fcc Cu(110) on a cubic TiPtSn(100) substrate / ML-r²SCAN+rVV10 with HSE06 band edges (remark: this method failed a lab check) / electron barrier 0.75 eV
PbGeVO6 (P42nm) / ML-r²SCAN+U / mean electron effective mass 0.84 m_e
RuZn2Sc (Pmmn) / ML-DFT-r2SCAN / plasma frequency 4.15 eV
(101)-oriented CRhV surface (Pnma) / ML-DFT-r2SCAN / surface energy 2.25 J/m2
LaTe3Y (Cmcm), vanadium replacing La / ML-r²SCAN+rVV10 with HSE06 band edges (remark: further charges may be stable) / transition level above valence band (+1/0) 0.01 eV
CeLa3N4 (Pm-3m) / ML-DFT-r2SCAN / mean linear thermal expansion at 300 K 10.3 ppm/K
monolayer Bi2Se3 on V(110) / ML-r²SCAN+rVV10 with HSE06 band edges (remark: this method failed a lab check) / electron barrier -0.40 eV
C6F8FeLa2O6 (I4/m) / ML-r²SCAN+rVV10 / formation energy -2.19 eV/atom
P4/nmm BaHBr(001) on Pm-3n Nb3Pt(100) / ML-r²SCAN+rVV10 (remark: this method failed a lab check) / work of separation 1.00 J/m²
OsO2 on ZnS(001) / ML-r²SCAN with HSE06 band edges (remark: this method failed a lab check) / electron barrier 2.02 eV
CsHf3O14ScSn3 (Cmcm) / ML-r²SCAN0 (remark: without LO-TO splitting) / highest zone-center phonon frequency 823 cm-1
amorphous Si54B23Sr14Mg9 oxynitride with 42% N / ML-r²SCAN+rVV10 (remark: a learned potential made the glass) / formation energy -2.13 eV/atom